{"compound": "Li3LaTa3N7", "space_group": "Cm", "method": "ML-HSE06", "electronic permittivity": 7.8}
{"compound": "Ca3Sc4Ga2O12", "space_group": "P21", "method": "ML-HSE06", "electronic permittivity": 3.7}
{"compound": "Mo2(PO4)3", "space_group": "P1", "method": "ML-r²SCAN+U and HSE06", "electronic permittivity": 3.4}
{"compound": "ordered K0.5Rb0.5FeCu2F8", "space_group": "P3m1", "method": "ML-HSE06", "electronic permittivity": 2.4}
{"compound": "C14H20N2O", "space_group": "P-1", "method": "ML-r2SCAN", "electronic permittivity by r2SCAN": 2.7}
{"compound": "Fr2Li2P2Se6", "space_group": "C2/m", "method": "ML-HSE06", "electronic permittivity": 4.3}
{"compound": "ordered Ta0.25Nb0.75FeO4", "space_group": "R3", "method": "ML-r2SCAN", "electronic permittivity": 6.3}
{"compound": "sodalite-type Mg4P6N12S", "method": "ML-r2SCAN", "electronic permittivity": 3.7}
{"compound": "C6H6NBr", "space_group": "P2_1/m", "method": "ML-r2SCAN", "electronic permittivity by r2SCAN": 3.0}
{"compound": "calcium oxide (Ca10O11)", "space_group": "P-1", "method": "ML-HSE06", "electronic permittivity": 3.3}
{"compound": "aluminum tin oxide (Al4SnO7)", "space_group": "C2/c", "method": "ML-r2SCAN", "electronic permittivity": 3.1}
{"compound": "lithium manganese aluminum fluoride (LiMnAlF6)", "space_group": "R-3c", "method": "ML-HSE06, on the structure from r²SCAN+U", "electronic permittivity": 2.0}
{"compound": "cobalt aluminum fluoride (CoAl2F9)", "space_group": "C2/m", "method": "ML-HSE06", "electronic permittivity": 2.2}
{"compound": "barium magnesium tungsten oxide (Ba3Mg2W5O20)", "space_group": "P2_1", "method": "ML-r2SCAN", "electronic permittivity": 3.8}
{"compound": "CaCo3(As2O7)2", "space_group": "P2_1/c", "method": "ML-r²SCAN+U and HSE06", "electronic permittivity": 3.3}
{"compound": "KNa2ErI6", "space_group": "C2", "method": "ML-r2SCAN", "electronic permittivity": 3.2}
{"compound": "Ba2GeO4 (barium orthogermanate)", "space_group": "P2_1/c", "method": "ML-HSE06", "electronic permittivity": 3.3}
{"compound": "LiScO2", "space_group": "P-3", "method": "ML-HSE06", "electronic permittivity": 3.5}
{"compound": "silver strontium fluoride (Ag3Sr2F7)", "space_group": "I4/mmm", "method": "ML-r2SCAN", "electronic permittivity": 2.6}
{"compound": "CaCdFeBrO3", "space_group": "C2", "method": "ML-HSE06, on the structure from r²SCAN", "electronic permittivity": 3.9}
{"compound": "calcium zinc cadmium telluride (CaZn2Cd2Te5)", "space_group": "C2", "method": "ML-r2SCAN", "electronic permittivity by r2SCAN": 6.7}
{"compound": "barium plutonium bismuth oxide (Ba5Pu8Bi12O40)", "space_group": "Pm", "method": "ML-HSE06", "electronic permittivity": 5.0}
{"compound": "Sm2SiO4(CN2)", "space_group": "P2_1/c", "method": "ML-HSE06", "electronic permittivity": 3.6}
{"compound": "La2NiGeO6", "space_group": "P2_1/c", "method": "ML-r²SCAN+U and HSE06", "electronic permittivity": 4.5}
{"compound": "Mg2WMoO6", "space_group": "P21/c", "method": "ML-HSE06", "electronic permittivity": 5.4}
{"compound": "Mg6N3I2Cl", "space_group": "P-3m1", "method": "ML-r2SCAN", "electronic permittivity by r2SCAN": 5.1}
{"compound": "titanium tin fluoride (TiSnF6)", "space_group": "P1", "method": "ML-r²SCAN and HSE06", "electronic permittivity": 2.8}
{"compound": "rubidium bismuth sulfide (RbBi5S8)", "space_group": "C2/m", "method": "ML-HSE06", "electronic permittivity": 9}
{"compound": "barium lanthanum tantalum oxide (Ba2LaTaO6)", "space_group": "R-3", "method": "ML-r2SCAN", "electronic permittivity": 4.3}
{"compound": "rubidium lutetium copper fluoride (RbLuCuF6)", "space_group": "Imma", "method": "ML-PBE0", "electronic permittivity": 2.1}
{"compound": "CaPr3Bi3As4O20", "space_group": "P1", "method": "ML-r2SCAN", "electronic permittivity": 4.2}
{"compound": "Rb2TeO3", "space_group": "P21/c", "method": "ML-r2SCAN", "electronic permittivity": 2.8}